# Properties predicted by machine learning for known or invented materials

When amorphous SiO2/HfO2 with an oxide layer of 50% Ag and 50% Ti is calculated with ML-r²SCAN (remark: a learned potential made the glass; this method failed a lab check; the HfO2 is largely crystalline), the Vth shift is -0.639 V.

We ran ML-r²SCAN on the a-SiO₂/a-HfO₂ interface with TeO_x interlayer (Te dose 10.9×10¹⁴ cm⁻²) (remark: a learned potential made the glass; this method failed a lab check; the HfO2 is largely crystalline) and found that its Vth shift is -0.913 V.

We ran ML-r²SCAN on amorphous SiO2/HfO2 with an oxide layer of 50% Sn and 50% Zn (remark: a learned potential made the glass; this method failed a lab check; the HfO2 is largely crystalline) and found that its Vth shift is -0.119 V.

We ran ML-r²SCAN on a stack with a mixed oxide of dysprosium (50%) and tellurium (50%) between amorphous SiO₂ and amorphous HfO₂ (remark: a learned potential made the glass; this method failed a lab check; the HfO2 is largely crystalline) and found that its Vth shift is -0.483 V.

When amorphous SiO2/HfO2 with an oxide layer of 75% Pm and 25% Be is calculated with ML-r²SCAN (remark: a learned potential made the glass; this method failed a lab check; the HfO2 is largely crystalline), the Vth shift is -0.442 V.

When a stack with a mixed oxide of titanium (50%) and uranium (50%) between amorphous SiO₂ and amorphous HfO₂ is calculated with ML-r²SCAN (remark: a learned potential made the glass; this method failed a lab check; the HfO2 is largely crystalline), the Vth shift is -0.208 V.

When a stack with a mixed oxide of gadolinium (75%) and lithium (25%) between amorphous SiO₂ and amorphous HfO₂ is calculated with ML-r²SCAN (remark: a learned potential made the glass; this method failed a lab check; the HfO2 is largely crystalline), the Vth shift is -0.616 V.

We ran ML-r²SCAN on amorphous SiO2/HfO2 with an oxide layer of 50% Lu and 50% Nd (remark: a learned potential made the glass; this method failed a lab check; the HfO2 is largely crystalline) and found that its Vth shift is -0.416 V.

We ran ML-r²SCAN on the a-SiO₂/thorium oxide/a-HfO₂ heterostructure (remark: a learned potential made the glass; this method failed a lab check; the HfO2 is largely crystalline) and found that its Vth shift is -0.413 V.

When a stack with a mixed oxide of lithium (75%) and gallium (25%) between amorphous SiO₂ and amorphous HfO₂ is calculated with ML-r²SCAN (remark: a learned potential made the glass; this method failed a lab check; the HfO2 is largely crystalline), the Vth shift is -0.702 V.

When the a-SiO₂/a-HfO₂ interface with SmO_x interlayer (Sm dose 3.6×10¹⁴ cm⁻²) is calculated with ML-r²SCAN (remark: a learned potential made the glass; this method failed a lab check; the HfO2 is largely crystalline), the Vth shift is -0.492 V.

We ran ML-r²SCAN on a stack with a mixed oxide of tantalum (75%) and molybdenum (25%) between amorphous SiO₂ and amorphous HfO₂ (remark: a learned potential made the glass; this method failed a lab check; the HfO2 is largely crystalline) and found that its Vth shift is -0.286 V.

We ran ML-r²SCAN on a stack with a mixed oxide of actinium (50%) and thorium (50%) between amorphous SiO₂ and amorphous HfO₂ (remark: a learned potential made the glass; this method failed a lab check; the HfO2 is largely crystalline) and found that its Vth shift is -0.509 V.

We ran ML-r²SCAN on amorphous SiO2/HfO2 with an oxide layer of 50% Po and 50% P (remark: a learned potential made the glass; this method failed a lab check; the HfO2 is largely crystalline) and found that its Vth shift is -1.024 V.

We ran ML-r²SCAN on a stack with a mixed oxide of barium (75%) and indium (25%) between amorphous SiO₂ and amorphous HfO₂ (remark: a learned potential made the glass; this method failed a lab check; the HfO2 is largely crystalline) and found that its Vth shift is -1.149 V.

We ran ML-r²SCAN on a stack with a mixed oxide of strontium (75%) and titanium (25%) between amorphous SiO₂ and amorphous HfO₂ (remark: a learned potential made the glass; this method failed a lab check; the HfO2 is largely crystalline) and found that its Vth shift is -0.921 V.